Formula & Theory & Remark & Density [g/cm^3] \\
\hline
glassy B0.58Na0.42O0.733N0.231 & ML-r2SCAN+rVV10 & a learned potential made the glass & 2.26 \\
glassy Si0.82Al0.18O0.588N0.882 & ML-r2SCAN+rVV10 & a learned potential made the glass & 2.89 \\
amorphous Zr63Bi24Ta13 oxide & ML-r2SCAN+rVV10 & a learned potential made the glass & 6.71 \\
amorphous Pd14Te53Se33 & ML-r2SCAN+rVV10 & a learned potential made the glass & 5.50 \\
glassy 49.2Bi2O3·38.7HfO2·12.1Al2O3 & ML-r2SCAN+rVV10 & a learned potential made the glass & 8.19 \\
glassy 59SiO2·24ZnO·17CaO & ML-r2SCAN+rVV10 & a learned potential made the glass & 3.02 \\
amorphous P63Sc25Ta12 oxide & ML-r2SCAN+rVV10 & a learned potential made the glass & 3.36 \\
glassy 94BaO·6HfO2 & ML-r2SCAN+rVV10 & a learned potential made the glass & 5.65 \\
glassy 67SnO2·23SiO2·10ZnO & ML-r2SCAN+rVV10 & a learned potential made the glass & 5.49 \\
amorphous B82P12Ti6 & ML-r2SCAN & a learned potential made the glass & 4.43 \\
glassy 83.7CaO·16.3B2O3 & ML-r2SCAN+rVV10 & a learned potential made the glass & 2.85 \\
glassy 83ZnO·10.5Al2O3·6.4In2O3 & ML-r2SCAN+rVV10 & a learned potential made the glass & 5.23 \\
amorphous Al54B41Y5 oxynitride with 10% N & ML-r2SCAN+rVV10 & a learned potential made the glass & 2.85 \\
glassy Y0.66Al0.34O1.072N0.285 & ML-r2SCAN+rVV10 & a learned potential made the glass & 4.54 \\
glassy 68.9HfO2·18.1SiO2·7.9Al2O3·5.1La2O3 & ML-r2SCAN+rVV10 & a learned potential made the glass & 7.29 \\
glassy 30.4Al2O3·55.1SnO2·14.5Ga2O3 & ML-r2SCAN+rVV10 & a learned potential made the glass & 5.16 \\
glassy Ge37Sb18Te12S33 & ML-r2SCAN+rVV10 & a learned potential made the glass & 4.57 \\
non-crystalline Zn67Pd19Ca14 & ML-r2SCAN & a learned potential made the glass & 6.44 \\
glassy As17Sb25Se58 & ML-r2SCAN+rVV10 & a learned potential made the glass & 4.95 \\
glassy In28Sb31Te41 & ML-r2SCAN+rVV10 & a learned potential made the glass & 6.05 \\
glassy 85.9HfO2·9.4TiO2·4.7Ta2O5 & ML-r2SCAN+rVV10 & a learned potential made the glass & 8.93 \\
non-crystalline Ni76Ta8B16 & ML-r2SCAN & a learned potential made the glass & 9.77 \\
amorphous silicon aluminum magnesium boron oxynitride (Al/(Si+Al+Mg+B) = 0.15, Mg/(Si+Al+Mg+B) = 0.14, B/(Si+Al+Mg+B) = 0.14, N/(N+O) = 0.39) & ML-r2SCAN+rVV10 & a learned potential made the glass & 2.70 \\
amorphous Ti59In27Si14 oxide & ML-r2SCAN+rVV10 & a learned potential made the glass & 4.47 \\